Estimated by a model fitted to DFT

I41/a CaMoO4(101) on P-3m1 SrMg2N2(0001)
functional: ML-r2SCAN+rVV10
work of separation W_sep: 1 J m-2

P6/mmm TiB2(10-11) on P63/mmc Hf(0001)
functional: ML-r2SCAN+rVV10
work of separation W_sep: 4.8 J m-2

P42/mmc PtS(101) on Pn-3m Cu2O(110)
functional: ML-r2SCAN+rVV10
work of separation W_sep: 1.4 J m-2

rhombohedral LiNbO3(11-20) grown on cubic ZnS(110)
functional: ML-r2SCAN+rVV10
work of separation W_sep: 0.8 J m-2

fcc Ni(100) grown on tetragonal BaTiO3(100)
functional: ML-r2SCAN+rVV10
remark: this method failed a lab check: work of separation
work of separation W_sep: 2.1 J m-2

cubic MgPd(111) grown on cubic Fe3O4(111)
functional: ML-r2SCAN+rVV10
work of separation W_sep: 2.1 J m-2

Au(001) deposited on ZnAl2O4(001)
functional: ML-r2SCAN+rVV10
remark: this method failed a lab check: a work of adhesion's change between two substrates
work of separation W_sep: 0.8 J m-2

Fm-3m TbAs(100) on I4/mmm HfH2(101)
functional: ML-r2SCAN+rVV10
work of separation W_sep: 1.5 J m-2